According to ML-HSE06, K3AgU2S6 in C2/m has an estimated lowest direct bandgap of 2.21 eV. At the ML-HSE06 level, Ca6Al7O16F in I-42d shows an estimated lowest direct bandgap of 5.42 eV. At the ML-HSE06 level, Ga8AsP7H4Cl4 in Pmn21 shows an estimated lowest direct bandgap of 2.62 eV. According to ML-r2SCAN, Ca6N3H2Br in P-3m1 has an estimated lowest direct bandgap of 2.58 eV. According to ML-HSE06, Ba4Se3O in Cmmm has an estimated lowest direct bandgap of 2.73 eV. According to ML-HSE06, LiAcCl4 in P2/c has an estimated lowest direct bandgap of 6.50 eV. According to ML-HSE06, Bi2W3O10(MnO3)2 in C2/c has an estimated lowest direct bandgap of 2.69 eV. At the ML-HSE06 level, Ra3Mg2Ta2Co3O15 in P-3m1 shows an estimated lowest direct bandgap of 1.73 eV. At the ML-r2SCAN level, Mg2In3VS8 in R-3m shows an estimated lowest direct bandgap of 0.73 eV. According to ML-r2SCAN+rVV10, ZnAl2F4 in Fdd2 has an estimated lowest direct bandgap of 1.08 eV. At the ML-HSE06 level, CsSr4Hg3P3H6 in R-3m shows an estimated lowest direct bandgap of 1.71 eV. According to ML-r2SCAN+rVV10, YCeO2I2 in P4mm has an estimated lowest direct bandgap of 0.83 eV.